Estimates, from a fitted model

Columns: ML-estimated dielectric constant; ML-estimated thermal conductivity κ [W/(m K)]
Ba5Nb2V2O15 = 16.4, 1.36
NdEuO3 (space group Pnma) = 21.4, 3.47
NdScTe3 = 21.8, 1.01
BaV2CdO7 = 10.9, 1.62
Cl3Co2O13Tl = 6.2, 1.72
NaPrO2 = 18.0, 3.08
NaRu2S6H3 = 11.2, 2.40
K3Eu2H2I5 = 7.2, 1.00